Machine-learning estimates, not calculations

formula, functional, remark, ideal work of separation (W_sep) [J m-2]
bct In (110)/face-centered cubic Ac (110) interface, ML-r²SCAN+rVV10, -, 2.04
rutile-type IrO2 (110)/rhombohedral RbIO3 (11-20) interface, ML-r²SCAN+rVV10, this method failed a lab check: work of separation, 1.86